Compound; Symmetry; System; Theory; Remark; Result
α-BiTaO4(110) covered by trigonal SiTe2(0001); -; -; ML-r²SCAN+rVV10; this method failed a lab check; work of separation W_sep 0.26 J m-2
LiCd5As3Te; P2; temperature: 300; ML-r²SCAN+rVV10; -; isotope-pure κ_ph at room temperature, averaged over directions (BTE, r2SCAN) 0.74 W m-1 K-1
amorphous Cr45Al31Ta15Hf9 oxide; -; -; ML-r²SCAN+rVV10; a learned potential made the glass; energy of formation from the elements -2.74 eV atom⁻¹
La4GeAs2Te; No. 10; -; ML-r²SCAN+rVV10, quasi-harmonic to first order; -; mean linear thermal expansion coefficient at room temperature from r2SCAN 9.6 10⁻⁶/K
amorphous Si22Ga7Se71; -; -; an ML model of a learned potential; -; mass density ρ_m 3.45 g/cm³
Hf2GeSi3; No. 20; (1 1 0) face; ML-r2SCAN meta-GGA; -; surface energy σ 1.68 J m-2
Pd5AgAu3Ir; No. 12; -; ML-r2SCAN meta-GGA; -; predicted energy gap 0.00 eV
Na3GeSe5; I-4; (102) surface; ML-r²SCAN+rVV10; -; valence band maximum below the vacuum level 4.89 eV
NiB metallic glass (atomic ratio Ni:B = 91:9, mass density 3.311 g cm⁻³); -; -; ML-r²SCAN+rVV10; a learned potential made the glass; Young modulus 306 GPa
AgHgGaSe3; No. 20; -; ML-r²SCAN+rVV10; -; K_0 56 GPa
Sr4Cu5Ge3; No. 8; -; ML-r2SCAN meta-GGA; -; shear modulus 28.1 GPa
CsLiHgTe2; No. 119; (1 0 0) face; ML-r2SCAN meta-GGA; -; surface energy σ 0.24 J m-2
Ta9Al2CoS7; No. 164; -; ML-r²SCAN+rVV10; -; shear modulus 46.3 GPa
Ti2In5 in contact with BP(001); -; -; ML-r2SCAN meta-GGA; -; specific interfacial energy 1.13 J m-2
CsRbSnSe3; No. 12; at 300 K; ML-r²SCAN+rVV10; -; κ_L (isotopically pure) 0.37 W m-1 K-1
Tb2Pd3Ge; R-3m; (01-12) surface; ML-r2SCAN meta-GGA; -; energy of hydrogen adsorption with the regularized-restored SCAN (r²SCAN) functional -0.71 eV
Tl2Ti5O11; No. 11; -; ML-r²SCAN+U; -; predicted energy gap 2.80 eV
TiNb3(PO4)6; No. 1; -; ML-r²SCAN+U; -; predicted energy gap 0.64 eV
FeP4; P21/c; O on P's site; ML-r²SCAN with HSE06 band edges; further charges may be stable; (+/0) level relative to the valence band maximum 1.19 eV
AgSb2PS4; No. 31; (0 1 0) face; ML-r²SCAN+rVV10; -; surface energy σ 0.22 J m-2
Ag(001)/YAlO3(001); -; -; ML-r²SCAN+rVV10; this method failed a lab check; work of separation W_sep 0.90 J m-2
InAs/Al0.6875Ga0.3125As0.125Sb0.875 on InAs(001); -; -; ML-HSE06 + SOC; this method failed a lab check; CBM of Al0.6875Ga0.3125As0.125Sb0.875 relative to InAs 1.36 eV
GaN–a-Ta0.8Si0.2O1.46N0.63 interface; -; -; ML-r²SCAN with hybrid band edges; "a learned potential made the glass; this method failed a lab check"; CBM of Ta0.8Si0.2O1.46N0.63 relative to GaN 0.85 eV
ScSe in contact with Ge(111); -; -; ML-r²SCAN with HSE06 band edges; this method failed a lab check; Schottky barrier to the conduction band 0.57 eV
Ge(TeO3)2; No. 14; neutral Vac_O, O-rich; ML-r2SCAN meta-GGA; -; E_f 3.31 eV
Cr2InSbO6; R3; -; ML-r²SCAN+U; without LO-TO splitting; top zone-centre optical mode 657 cm⁻¹
amorphous Ta41Ge31P28 oxide; -; -; ML-r2SCAN meta-GGA; a learned potential made the glass; static relative permittivity 9.6
Y; No. 229; silver dissolved at low concentration; ML-r2SCAN meta-GGA; -; solution energy E_sol (elemental solute reference) -0.13 eV
ZrCr2 in contact with GaAs(001); -; -; ML-r2SCAN meta-GGA; -; specific interfacial energy -0.11 J m-2
GaAlSb2; No. 160; -; ML-r²SCAN+rVV10; -; shear modulus 33.6 GPa
BaSr2Ga; No. 123; -; ML-r2SCAN meta-GGA; -; shear modulus 11.4 GPa
a-GeSiTeS (atomic ratio Ge:Si:Te:S = 32:22:19:27); -; -; ML-r²SCAN+rVV10; a learned potential made the glass; Young modulus 32.7 GPa